interface of Al$_{0.0625}$Ga$_{0.9375}$As$_{0.5625}$Sb$_{0.4375}$ with In$_x$Ga$_{1-x}$As (x = 0.3125), coherently strained to (001)-oriented InP
functional: ML-HSE06+SOC
remark: this method failed a lab check
electron barrier from the first layer into the second: -0.43 eV

interface of In$_{0.375}$Ga$_{0.625}$As$_{0.8125}$Sb$_{0.1875}$ with In$_{0.875}$Al$_{0.125}$As$_{0.125}$P$_{0.875}$, coherently strained to (001)-oriented InP
functional: ML-HSE06+SOC
remark: this method failed a lab check
electron barrier from the first layer into the second: 0.34 eV

interface of AlSb with In$_{0.6875}$Ga$_{0.3125}$As$_{0.4375}$Sb$_{0.5625}$, coherently strained to (001)-oriented InP
functional: ML-HSE06+SOC
remark: this method failed a lab check
electron barrier from the first layer into the second: -0.63 eV

interface of In$_{0.0625}$Al$_{0.9375}$As$_{0.0625}$P$_{0.9375}$ with Al$_x$Ga$_{1-x}$As (x = 0.3125), coherently strained to (001)-oriented GaAs
functional: ML-HSE06+SOC
remark: this method failed a lab check
electron barrier from the first layer into the second: 0.49 eV

interface of Hg$_x$Cd$_{1-x}$Te (x = 0.25) with CdTe, coherently strained to (110)-oriented CdSe$_{0.0625}$Te$_{0.9375}$
functional: ML-HSE06+SOC
remark: this method failed a lab check
electron barrier from the first layer into the second: 0.34 eV

Hg0.375Cd0.125Mg0.5Te/CdSe0.375Te0.625 on CdTe(001)
functional: ML-HSE06+SOC
remark: this method failed a lab check
electron barrier from the first layer into the second: -0.26 eV

interface of InAs$_{1-x}$Sb$_x$ (x = 0.0625) with In$_{0.875}$Ga$_{0.125}$As$_{0.75}$Sb$_{0.25}$, coherently strained to (001)-oriented In$_{0.375}$Al$_{0.625}$As
functional: ML-HSE06+SOC
remark: this method failed a lab check
electron barrier from the first layer into the second: 0.11 eV

interface of In$_{0.9375}$Al$_{0.0625}$As$_{0.3125}$P$_{0.6875}$ with Al$_{0.6875}$Ga$_{0.3125}$As$_{0.625}$Sb$_{0.375}$, coherently strained to (001)-oriented InAs
functional: ML-HSE06+SOC
remark: this method failed a lab check
electron barrier from the first layer into the second: 0.65 eV